README: all listed values are machine-learned estimates of what the stated method would give and should not be cited as calculations or measurements. Some random noise has been added.

Q: What is the ML-estimated HSE06 defect-pair binding energy (all species neutral, positive for attraction) for H at a site normally held by Te directly beside Cu occupying one Cd site in zinc-blende CdTe? A: about 0.8 eV.
Density functional theory with ML-estimated HSE06 puts the binding energy for a defect pair in SnO2 (P42/mnm) with a single La atom replacing Sn next to Se occupying one O site (remark: all defects neutral) at 0.31 eV.
The ML-estimated HSE06 prediction for the neutral complex binding energy of a defect pair in CeO2 with the F interstitial next to the H_i defect is 3.1 eV.
The entry for Ag on a host lattice site as a nearest neighbour of the Sb_C substitutional defect in C (Fd-3m) records the ML-estimated HSE06 association energy (energy released on pairing, with all species neutral) as about 2.3 eV.
We consider the Zn-on-Si substitution at the Hf2Cu/SiGe(110) interface (remark: an idealized interface), for which the ML-estimated r2SCAN minimum segregation energy (interface minus semiconductor interior, at the most favourable site) is about -1.5 eV.
ML-estimated r2SCAN interfacial segregation energy (energy at the preferred interface site, taking the semiconductor interior as zero) for a single P atom replacing Ge at the interface of RhSi on Ge(001) (remark: an idealized interface): -1.4 eV.
For the interfacial dopant segregation energy for a single Ag interstitial at the buried interface of Pt2Si-covered SiGe(001) (remark: an idealized interface), the ML-estimated r2SCAN value is -2.3 eV.
If you need the pairing energy (isolated neutral defects minus neutral pair, positive if bound) for the 1NN complex of Au on the Sn sublattice with the C-on-Sn substitution in litharge-type SnO, ML-estimated HSE06 gives 0.30 eV.
Based on ML-estimated r2SCAN, the solute segregation energy (energy with the dopant at its preferred interface site less that with it in the semiconductor) for a substitutional Ga atom sitting between the ZrSi film and the Si(110) surface (remark: an idealized interface) is estimated at -0.77 eV.
Density functional theory with ML-estimated HSE06 puts the pair binding energy (neutral charge states, negative if unbound) for SiGe, ordered as zinc blende (the real alloy is random) with N occupying one Ge site sitting right next to one Fe atom in an interstitial position at about 2.1 eV.
Based on ML-estimated r2SCAN, the relaxed separation energy per unit area for a film of Cu(111) on AlF3(01-12) (rhombohedral trifluoride structure) with an amount of P equivalent to 1/4 ML at the interface (remark: not checked against measurements) is estimated at 0.6 J/m².
Next is substitutional Ti on the Al site as a nearest neighbour of Ru at an interstitial site in Al2O3 (R-3c) (remark: all defects neutral), where ML-estimated HSE06 puts the binding energy at about 0.5 eV.
